Estimates for ideal, clean interfaces

Crystal; Theory; Remark; Interface separation energy [J m⁻²]
Fm-3m CoSi2(111) on P21/c LaVO4(001); ML-r²SCAN+rVV10; this method failed a lab check: work of separation; 1
fcc Al(111)/half-Heusler LiZnN(110) stack; ML-r²SCAN+rVV10; this method failed a lab check: work of separation; 1.7
P63/mmc Ta3AlC2(0001) on P42/mnm IrO2(100); ML-r²SCAN+rVV10; -; 5.4
bcc Cr(110)/β-Mg2V2O7(010) stack; ML-r²SCAN+rVV10; this method failed a lab check: work of separation; 2.5
hexagonal Ta4AlC3(0001)/hexagonal FeSn(10-10) stack; ML-r²SCAN+rVV10; -; 3.5
P6422 TaSi2(10-10) on I-4 Ni3P(101); ML-r²SCAN+rVV10; -; 3.9
R-3m KNdS2(10-14) on P63/mmc AgAlO2(10-10); ML-r²SCAN+rVV10; -; 0.7
cubic CsPbBr3(110)/cubic Li2AgSb(110) stack; ML-r²SCAN+rVV10; -; 0.7
tetragonal NbTe4(110)/cubic AuZn(110) stack; ML-r²SCAN+rVV10; -; 0.8
P21/m NbSe3(10-1) on P-3m1 AgScSe2(0001); ML-r²SCAN+rVV10; this method failed a lab check: work of separation; 0.6
tetragonal CuAu(110)/AlB2-type YbSi2(10-11) stack; ML-r²SCAN+rVV10; -; 2.4
I-42d ZnGeAs2(110) on F-43m AlP(110); ML-r²SCAN+rVV10; -; 1.9
orthorhombic SrZrO3(010)/orthorhombic PdSe2(001) stack; ML-r²SCAN+rVV10; -; 0.7
P4/mmm MnAl(001) on P3121 IrGe4(10-11); ML-r²SCAN+rVV10; -; 2.8
R-3m NaTmS2(10-14) on P63/mmc BN(0001); ML-r²SCAN+rVV10; -; 0.3
monoclinic CuAl(10-1)/hexagonal TaSi2(0001) stack; ML-r²SCAN+rVV10; -; 3.1
orthorhombic CaTiO3(001)/cubic Cu3TaSe4(110) stack; ML-r²SCAN+rVV10; -; 0.9
CsCl-type PrCd(100)/hexagonal Zr5Si3(10-10) stack; ML-r²SCAN+rVV10; -; 2.6
cubic LaPb3(100)/monoclinic Y2Si2O7(010) stack; ML-r²SCAN+rVV10; this method failed a lab check: work of separation; 0.9
P63/mmc NiAs(10-11) on Fm-3m GeTe(100); ML-r²SCAN+rVV10; this method failed a lab check: work of separation; 1.3
cubic ZnAl2O4(100)/orthorhombic Sr2Nb2O7(010) stack; ML-r²SCAN+rVV10; -; 1
Pm-3m NdCd(100) on I4/mcm Ta2B(101); ML-r²SCAN+rVV10; -; 3.3
monoclinic NbSe3(001)/tetragonal Ba3SiO5(001) stack; ML-r²SCAN+rVV10; this method failed a lab check: work of separation; 0.6
P-3m1 HfS2(0001) on Ibam SiS2(100); ML-r²SCAN+rVV10; -; 0.2
cubic HoTl(110)/C15 YPt2(110) stack; ML-r²SCAN+rVV10; -; 3.1
rock-salt KF(100)/rhombohedral MgTiO3(01-12) stack; ML-r²SCAN+rVV10; -; 1.2
I4/mmm TiH2(101) on P21/m Pt6Si5(001); ML-r²SCAN+rVV10; -; 2.4
B27-TiB(101)/monoclinic As2S3(010) stack; ML-r²SCAN+rVV10; this method failed a lab check: work of separation; 3.8
orthorhombic IrGe(011)/tetragonal Y2BiO2(101) stack; ML-r²SCAN+rVV10; -; 1.5
rhombohedral GeTe(11-20)/tetragonal CuBSe2(110) stack; ML-r²SCAN+rVV10; -; 0.4
CsCl-type HoHg(110)/trigonal TiTe2(0001) stack; ML-r²SCAN+rVV10; -; 1.3
δ-Ni2Si(101)/orthorhombic Ta5B6(010) stack; ML-r²SCAN+rVV10; -; 5.2